Values estimated by a neural network for possibly hypothetical materials (not simulated directly):

With ML-r²SCAN, we obtain for the (100) face of BaCo₄Pd₄ (space group I4/m, tetragonal) a work function of 2.93 eV.

With ML-r2SCAN with HSE06's shift, we obtain for amorphous Si94Cu6 oxide (remark: a learned potential made the glass; this method failed a lab check) an estimated Tauc gap of 6.00 eV.

With ML-r²SCAN, we obtain for the 4H-SiC(000-1)/titanium nitride interface a specific interface energy γi of 1.19 J m-2.

Calculations on amorphous Zr–Si–O (18 at.% Zr, 15.3 at.% Si and 66.7 at.% O) with ML-r²SCAN (remark: a learned potential made the glass) yield a dielectric constant κ (static) of 11.7.

With ML-r2SCAN+rVV10, we obtain for As₃F₅Ir₂S₅ (space group P4mm, tetragonal) an estimated E_gap of 1.04 eV.

With ML-r²SCAN, we obtain for the Rh–Ga antisite pair in AsGaRh (space group Pnma, orthorhombic) (charge: 0) a formation energy of a pair of neighbouring anti-site defects of 1.83 eV.

Calculations on Be6NiGe6BSb5 (space group P4/mbm) with ML-r2SCAN+rVV10 yield an E_f of 0.08 eV/atom.

Calculations on Ag₁₂As₇Ba₂ (space group P-3, trigonal) with ML-r²SCAN yield a K0 of 70 GPa.

Calculations on amorphous In–Si–Li–O (17.2 at.% In, 14.3 at.% Si, 9.4 at.% Li and 59.1 at.% O) with ML-r²SCAN (remark: a learned potential made the glass) yield a dielectric constant κ (static) of 9.9.

With ML-r2SCAN+rVV10, we obtain for C₄H₈N₂O₃ (space group P2₁, monoclinic) a lattice contribution to the thermal conductivity at 300 K (directional average, single isotope per element, r2SCAN + BTE) of 1.95 W/m-K.

With ML-r2SCAN+rVV10, we obtain for the (0001) face of tin diselenide (SnSe₂) (space group P-3m1, trigonal) an ionization potential (IP) of 6.31 eV.

With ML-r2SCAN+rVV10 with HSE06 band edges, we obtain for P42/mnm IrO2(110) on Pnma YScO3(110) (remark: this method failed a lab check) a barrier height ΦBn of 4.06 eV.

Calculations on the (310) face of N₅Si₄Zr (space group I4/m, tetragonal) with ML-r²SCAN yield an energy of fluorine adsorption with the regularized-restored SCAN (r²SCAN) functional of -2.17 eV.

With ML-r²SCAN, we obtain for AlTi3Te4 (space group Pm-3m) an electron-phonon resistivity at 300 K of 92 micro-ohm cm.

Calculations on amorphous Si–Ba–Sr–O (20.9 at.% Si, 11.9 at.% Ba, 6.7 at.% Sr and 60.5 at.% O) with ML-r2SCAN+rVV10 (remark: a learned potential made the glass) yield a Young's modulus (Y) of 56 GPa.

Calculations on Al₃CuHfSc (space group Fmmm, orthorhombic) with ML-r²SCAN yield an estimated E_gap of 0.00 eV.

With ML-r²SCAN, we obtain for amorphous TiZnN (atomic ratio Ti:Zn:N = 63:14:23) (remark: a learned potential made the glass; the modulus is about 15% above a fully relaxed glass's) a Young's modulus (Y) of 151 GPa.

With ML-HSE06, we obtain for Ge₂O₅W (space group P-1, triclinic) an estimated E_gap of 2.04 eV.

Calculations on the (10-10) face of CeGa₂ (space group P6/mmm, hexagonal) with ML-r²SCAN yield a surface formation energy of 1.46 J m-2.

Calculations on interstitial Ni in BaZrO3 (space group Pnma) with an ML model of the study of a defect (r2SCAN, against HSE06's band edges) (remark: further charges may be stable) yield an energy of formation of the defect with the Fermi energy at the gap centre, in the growth limit that favours it of 2.46 eV.

With ML-r2SCAN+rVV10, we obtain for Ag₆Ge₄Mn₂Na₂S₉Se₃ (space group C2/c, monoclinic) a lattice contribution to the thermal conductivity at 300 K (directional average, single isotope per element, r2SCAN + BTE) of 0.43 W/m-K.

With ML-r2SCAN+rVV10, we obtain for amorphous Ti46Zr46Sn8 oxide (remark: a learned potential made the glass) a material density of 4.93 g/cm3.

Calculations on the (010) surface of Ca2In2O5 (space group Ima2) (from the bulk band edges) with ML-r²SCAN yield an ionization potential (IP) of 5.95 eV.

With ML-r²SCAN, we obtain for the AlGaSb₂(110)/erbium antimonide interface a specific interface energy γi of 0.64 J m-2.